Estimates from a network trained on simulations for materials that may not exist (not simulated directly):

Task: estimate the ML-r2SCAN result for Hf4AlC2Bi (space group P-6m2) (remark: probably metallic, and in good metals electrons carry most of the heat).
Answer: glass limit of κ_lat 0.86 W/m-K

Q: What does ML-r2SCAN+rVV10 give for AgTe2SbSe4 (space group P2/m, #10) (remark: probably metallic, and in good metals electrons carry most of the heat)?
A: The glass limit of κ_lat is 0.432 W/m-K.

Q: What does ML-r2SCAN+rVV10 give for PtLa3S2 (space group I4/mmm, #139) (remark: probably metallic, and in good metals electrons carry most of the heat)?
A: The glass limit of κ_lat is 0.533 W/m-K.

Task: estimate the ML-r2SCAN result for Ni3RhPtIn3Ge (space group R-3m) (remark: probably metallic, and in good metals electrons carry most of the heat).
Answer: glass limit of κ_lat 0.734 W/m-K

Q: What does ML-r2SCAN give for Zn2Ni4Ca (space group Cmmm, #65) (remark: probably metallic, and in good metals electrons carry most of the heat)?
A: The glass limit of κ_lat is 1.00 W/m-K.

Q: What does ML-r2SCAN give for Au3Cu6AlCa2 (space group Pmmm, #47) (remark: probably metallic, and in good metals electrons carry most of the heat)?
A: The glass limit of κ_lat is 0.710 W/m-K.

Q: What does ML-r2SCAN+U give for PbMgSiO4 (space group P4/nmm, #129)?
A: The glass limit of κ_lat is 1.03 W/m-K.

Task: estimate the ML-r2SCAN result for Ca4Hf15Sc5Fe4 (space group Cmcm) (remark: probably metallic, and in good metals electrons carry most of the heat).
Answer: glass limit of κ_lat 0.544 W/m-K

Task: estimate the ML-r2SCAN result for Al5Ti3Ba (space group Cmcm, #63) (remark: probably metallic, and in good metals electrons carry most of the heat).
Answer: glass limit of κ_lat 0.98 W/m-K

Task: estimate the ML-r2SCAN+rVV10 result for C12H12As4O4Zn (space group P-1, #2).
Answer: glass limit of κ_lat 0.665 W/m-K

Task: estimate the ML-r2SCAN result for IrNi14Mn (space group Amm2, #38) (remark: probably metallic, and in good metals electrons carry most of the heat).
Answer: glass limit of κ_lat 1.33 W/m-K

Q: What does ML-r2SCAN give for Mo2Al4O9 (space group P-3c1, #165)?
A: The glass limit of κ_lat is 2.31 W/m-K.

Task: estimate the ML-r2SCAN result for GeBi9Sb6Pd2Rh (space group P1, #1) (remark: probably metallic, and in good metals electrons carry most of the heat).
Answer: glass limit of κ_lat 0.373 W/m-K

Q: What does ML-r2SCAN give for Cr2PtCo (space group Cmcm, #63) (remark: probably metallic, and in good metals electrons carry most of the heat)?
A: The glass limit of κ_lat is 1.04 W/m-K.

Task: estimate the ML-r2SCAN result for IrNi3Sr4 (space group Pmm2, #25) (remark: probably metallic, and in good metals electrons carry most of the heat).
Answer: glass limit of κ_lat 0.438 W/m-K

Task: estimate the ML-r2SCAN result for AlOs4Ag (space group Cmmm, #65) (remark: probably metallic, and in good metals electrons carry most of the heat).
Answer: glass limit of κ_lat 0.97 W/m-K